Estimated by a model fitted to DFT

## C2/m Hf2Te(001) grown on I4_1/amd YSi2(101)
ML-predicted r²SCAN+rVV10 results
work of separation: 1.29 J/m²

## P4/mmm FePt(001) grown on Pm-3m LaAlO3(110)
ML-predicted r²SCAN+rVV10 results
remark: this method failed a lab check: work of separation
work of separation: 1.85 J/m²

## Pnma SrNbO3(101) on P213 PdGa(100)
ML-predicted r²SCAN+rVV10 results
work of separation: 1.9 J/m²

## P6_3mc MoN(11-20) grown on Pm-3m CuAu3(110)
ML-predicted r²SCAN+rVV10 results
work of separation: 2.69 J/m²

## Ta(110) on NiGe(011) (MnP structure)
ML-predicted r²SCAN+rVV10 results
remark: this method has passed no lab check, and failed one on pairs that react
work of separation: 3.68 J/m²

## Re(0001)/MnP-type NiSi(011) interface
ML-predicted r²SCAN+rVV10 results
remark: this method has passed no lab check, and failed one on pairs that react
work of separation: 4.07 J/m²

## P2/c ZnWO4(110) on I-42d CaGeN2(100)
ML-predicted r²SCAN+rVV10 results
work of separation: 2.72 J/m²

## I4/mcm Ta2Si(101) grown on Fm-3m PaAs(100)
ML-predicted r²SCAN+rVV10 results
work of separation: 2.91 J/m²

## Pbam Ca2SnO4(010) grown on Pnma SrY2O4(100)
ML-predicted r²SCAN+rVV10 results
work of separation: 1.77 J/m²

## Fm-3m Pd(110) grown on P-1 In4Sn3O12(001)
ML-predicted r²SCAN+rVV10 results
remark: this method failed a lab check: work of separation
work of separation: 1.94 J/m²

## P6_3/mmc Cr2AlC(10-10) grown on P6_3/mmc PdTe(10-10)
ML-predicted r²SCAN+rVV10 results
work of separation: 1.38 J/m²

## P6_3/mmc Ti2AlN(0001) grown on R-3c CaCO3(0001)
ML-predicted r²SCAN+rVV10 results
remark: this method failed a lab check: work of separation
work of separation: 2.29 J/m²

## Ni(001) on N-ended MoN(11−20) (δ-MoN structure)
ML-predicted r²SCAN+rVV10 results
remark: this method has passed no lab check, and failed one on pairs that react
work of separation: 2.66 J/m²

## Im-3m Na(100) grown on P-62m CaAgP(10-10)
ML-predicted r²SCAN+rVV10 results
remark: this method failed a lab check: work of separation
work of separation: 1.17 J/m²

## Cmcm CaAg(010) grown on R-3c Al2O3(0001)
ML-predicted r²SCAN+rVV10 results
remark: this method failed a lab check: work of separation
work of separation: 2.26 J/m²

## P6_3/mmc Os(10-11) grown on I4/mmm NbPd3(112)
ML-predicted r²SCAN+rVV10 results
work of separation: 5.4 J/m²